Crystal & Method & Remark & per-atom formation energy [eV atom⁻¹] \\
\hline
amorphous Sn50As26Ge24 oxide & ML-r²SCAN+rVV10 & a learned potential made the glass & -1.65 \\
a-Zn$_{0.63}$Ga$_{0.26}$P$_{0.11}$O$_{1.295}$ & ML-r²SCAN+rVV10 & a learned potential made the glass & -1.87 \\
a-Ge$_{0.57}$Lu$_{0.28}$Al$_{0.15}$O$_{1.785}$ & ML-r²SCAN+rVV10 & a learned potential made the glass & -2.46 \\
a-Sb$_{0.05}$Te$_{0.8}$Se$_{0.05}$S$_{0.1}$ & ML-r²SCAN+rVV10 & a learned potential made the glass & 0.10 \\
amorphous Fe82Al18 oxide & ML-r²SCAN+rVV10 & a learned potential made the glass & -2.27 \\
a-Si$_{0.9}$O$_{0.1}$ (2.423 g/cc) & ML-r²SCAN+rVV10 & a learned potential made the glass & -0.14 \\
Zr$_{0.66}$Fe$_{0.27}$Mo$_{0.07}$ metallic glass & ML-r²SCAN & a learned potential made the glass & 0.11 \\
amorphous Hf21Te72S7 & ML-r²SCAN+rVV10 & a learned potential made the glass & -0.40 \\
a-Hf$_{0.67}$H$_{0.33}$ (1.936 g/cc) & ML-r²SCAN+rVV10 & a learned potential made the glass & -0.27 \\
amorphous Hf57P32Zr11 oxynitride with 50% N & ML-r²SCAN+rVV10 & a learned potential made the glass & -2.37 \\
a-B$_{0.81}$N$_{0.19}$ (2.156 g/cc) & ML-r²SCAN+rVV10 & a learned potential made the glass & -0.14 \\
a-Al$_{0.45}$Y$_{0.34}$Sn$_{0.12}$La$_{0.09}$O$_{1.56}$ & ML-r²SCAN+rVV10 & a learned potential made the glass & -3.29 \\
amorphous C73B27 & ML-r²SCAN & a learned potential made the glass & 0.23 \\
a-Nb$_{0.74}$N$_{0.26}$ & ML-r²SCAN & a learned potential made the glass & -0.51 \\
a-Ga$_{0.36}$Ge$_{0.28}$Se$_{0.36}$ & ML-r²SCAN+rVV10 & a learned potential made the glass & -0.29 \\
a-GeMgSrO$_x$N$_y$ (Ge:Mg:Sr = 56:34:10, O:N = 94:6) & ML-r²SCAN+rVV10 & a learned potential made the glass & -2.16 \\